Learned estimates of DFT results for possibly hypothetical materials (not simulated directly).

We ran ML-r²SCAN on amorphous B54P27Hf19 (remark: a learned potential made the glass) and found that its ρ is 7.1 g/cc.

When gallium zinc indium oxide glass (Zn/(Ga+Zn+In) = 0.31, In/(Ga+Zn+In) = 0.17) is calculated with ML-r2SCAN+rVV10 (remark: a learned potential made the glass), the ρ is 5.6 g/cc.

When amorphous Hf42Sr30Al14Ba14 oxide is calculated with ML-r2SCAN+rVV10 (remark: a learned potential made the glass), the ρ is 6.4 g/cc.

We ran ML-r2SCAN+rVV10 on Se$_{0.54}$As$_{0.42}$Ag$_{0.04}$ glass (remark: a learned potential made the glass) and found that its ρ is 4.7 g/cc.

When aluminum hafnium oxynitride glass (Al$_{0.94}$Hf$_{0.06}$O$_{0.627}$N$_{0.602}$) is calculated with ML-r2SCAN+rVV10 (remark: a learned potential made the glass), the ρ is 3.7 g/cc.

We ran ML-r2SCAN+rVV10 on P$_{0.72}$Hf$_{0.28}$O$_x$ glass (remark: a learned potential made the glass) and found that its ρ is 3.9 g/cc.

We ran ML-r2SCAN+rVV10 on amorphous Ti88P12 oxide (remark: a learned potential made the glass) and found that its ρ is 3.7 g/cc.

We ran ML-r²SCAN on non-crystalline Nb$_{0.61}$Si$_{0.34}$Co$_{0.05}$ (remark: a learned potential made the glass) and found that its ρ is 7.1 g/cc.

We ran ML-r2SCAN+rVV10 on Ga$_{0.42}$Te$_{0.38}$S$_{0.2}$ glass (remark: a learned potential made the glass) and found that its ρ is 4.9 g/cc.

When Te$_{0.59}$S$_{0.33}$Sb$_{0.08}$ glass is calculated with ML-r2SCAN+rVV10 (remark: a learned potential made the glass), the ρ is 4.9 g/cc.

When amorphous La80Ba10Zr10 oxide is calculated with ML-r2SCAN+rVV10 (remark: a learned potential made the glass), the ρ is 6.0 g/cc.

When amorphous Hf52Fe32B16 oxide is calculated with ML-r2SCAN+rVV10 (remark: a learned potential made the glass), the ρ is 7.4 g/cc.

When In$_{0.39}$Ge$_{0.35}$Ta$_{0.14}$Sn$_{0.12}$O$_x$ glass is calculated with ML-r2SCAN+rVV10 (remark: a learned potential made the glass), the ρ is 6.2 g/cc.

When B$_{0.55}$Al$_{0.29}$Ta$_{0.16}$O$_x$ glass is calculated with ML-r2SCAN+rVV10 (remark: a learned potential made the glass), the ρ is 3.5 g/cc.

When amorphous Si81Mg12Co7 oxide is calculated with ML-r2SCAN+rVV10 (remark: a learned potential made the glass), the ρ is 2.4 g/cc.

We ran ML-r2SCAN+rVV10 on amorphous Al52Y18Si17Ba13 oxide (remark: a learned potential made the glass) and found that its ρ is 3.7 g/cc.